Estimated by a model fitted to DFT

| Crystal | Space group | Case | Functional | Result |
|---|---|---|---|---|
| HfZrO4 | Pc | Re on Hf's site next to Ta on Hf's site, an ordered alloy | ML-estimated HSE06 | pair binding energy (Re_Hf(-2) + Ta_Hf(-3) → Re_Hf–Ta_Hf(-5)) -0.15 eV |
| monoclinic HfO2 | P21/c | nearest-neighbor pair of a Cr atom at an interstitial site and Ta replacing a Hf atom | ML-predicted HSE06 | binding energy of the pair in charge state +1 0.29 eV |
| ZB GaAs | - | Te_As substitution next to yttrium replacing a gallium atom | ML-predicted HSE06 | binding energy for E_F pinned at the conduction band's bottom 0.05 eV |
| A-type La2O3 | - | Li interstitial next to an extra, interstitial Ni atom | ML-HSE06 | complex binding energy for total charge -1 0.48 eV |